A fitted model's guesses (not simulated directly)

| compound | functional | remark | EWF [eV] |
|---|---|---|---|
| largely disordered Au3Lu on amorphous Al2O3 with 7 O/nm² between them | ML-r²SCAN | a learned potential made the glass; this method failed a lab check | 5.19 |
| interface between largely disordered W3Hf and a-Al2O3 | ML-r²SCAN | a learned potential made the glass; this method failed a lab check | 3.94 |